Surrogate-model predictions

ML-predicted HSE06 gives Cl on the Si sublattice directly beside one Ti atom in place of a host Si atom in zinc-blende SiC (remark: shallow levels aren't counted) a transition level above valence band (+1/0) of 1.94 eV.
ML-predicted HSE06 gives the first-neighbour pair formed by Be occupying one Al site and Zr occupying one Al site in alpha-Al2O3 (space group R-3c) (remark: shallow levels aren't counted) a position of the 0/-1 level above the VBM of 6.58 eV.
estimated HSE06 gives B on Hf's site next to W on Hf's site in monoclinic HfO2 (space group P21/c) (remark: shallow levels aren't counted) a +1/0 thermodynamic level (from VBM) of 3.23 eV.